Values estimated by a neural network for known or invented materials (not first-principles results)

Calculations on a HfOs/CdZnTe2(001) stack with ML-r²SCAN with HSE06 band edges (remark: this method failed a lab check) yield an electron barrier of 0.74 eV. Calculations on a Ru/6H-SiC(000-1) stack with ML-r²SCAN with HSE06 band edges (remark: this method failed a lab check) yield an electron barrier of 1.06 eV. Calculations on a RhSi/α-Ga2O3(0001) stack with ML-r²SCAN with HSE06 band edges (remark: this method failed a lab check) yield an electron barrier of 0.80 eV. With ML-r²SCAN with HSE06 band edges, we obtain for PtZn on SiGe(110) (remark: this method failed a lab check) an electron barrier of 0.75 eV. With ML-r²SCAN with HSE06 band edges, we obtain for an AuGa2/β-Ga2O3(100) stack (remark: this method failed a lab check) an electron barrier of 0.44 eV. With ML-r²SCAN with HSE06 band edges, we obtain for a TaV2/Si(111) stack, with interfacial Er (remark: this method failed a lab check; 4f levels left out) an electron barrier of 0.29 eV. Calculations on a LaPt5/diamond(111) stack with ML-r²SCAN with HSE06 band edges (remark: this method failed a lab check) yield an electron barrier of 4.15 eV. Calculations on a TaAl3/Si(001) stack with ML-r²SCAN with HSE06 band edges (remark: this method failed a lab check) yield an electron barrier of 0.37 eV. Calculations on a WNi4/ZnS(110) stack with ML-r²SCAN with HSE06 band edges (remark: this method failed a lab check) yield an electron barrier of 1.39 eV. Calculations on NbC on Si(111), with segregated Ti with ML-r²SCAN with HSE06 band edges (remark: this method failed a lab check) yield an electron barrier of 0.35 eV. With ML-r²SCAN with HSE06 band edges, we obtain for PdH on Ge(111) (remark: this method failed a lab check) an electron barrier of 0.63 eV. With ML-r²SCAN with HSE06 band edges, we obtain for ScAg on ZnO(10-10) (remark: this method failed a lab check) an electron barrier of -0.27 eV. With ML-r²SCAN with HSE06 band edges, we obtain for a Nb3Sn/GaAs(001) stack (remark: this method failed a lab check) an electron barrier of 0.63 eV. With ML-r²SCAN with HSE06 band edges, we obtain for ZrRu on AlSb(001) (remark: this method failed a lab check) an electron barrier of 0.96 eV. With ML-r²SCAN with HSE06 band edges, we obtain for a TaSi2/ZnO(0001) stack (remark: this method failed a lab check) an electron barrier of -0.73 eV. Calculations on a ZrSi/ZnO(000-1) stack with ML-r²SCAN with HSE06 band edges (remark: this method failed a lab check) yield an electron barrier of 0.13 eV.